Ni<sub>2</sub>Si (001)/AlAs (110) was studied in ML-r2SCAN+rVV10 (remark: this method failed a lab check), where its interfacial work of separation equals 1.9 J m⁻².
Within ML-r2SCAN+rVV10, Si (111)/CdGeAs<sub>2</sub> (101) (remark: this method failed a lab check) is found to have an interfacial work of separation of 1.7 J m⁻².
Within ML-r2SCAN+rVV10, P-3m1 PtSe2(0001) on Aea2 Si2CN4(100) (remark: this method failed a lab check) is found to have an interfacial work of separation of 0.3 J m⁻².
RbBr (100)/LaScO<sub>3</sub> (100), coincidence cell 4 was studied in ML-r2SCAN+rVV10 (remark: this method failed a lab check), where its interfacial work of separation equals 0.4 J m⁻².